These calculated values have been blurred a little, so none is exact

Q: What does approximate DFT-HSE06 give for the ($\mathrm{H_{i}}$–$\mathrm{N_{O}}$) defect complex in monoclinic ZrO$_{2}$ (space group P2$_{1}$/c) (remark: N_O–H_i(+6) may not be converged; N_O–H_i(+5) may not be converged)?
A: The (5+/6+) thermodynamic transition level above the valence band edge is 0.84 eV.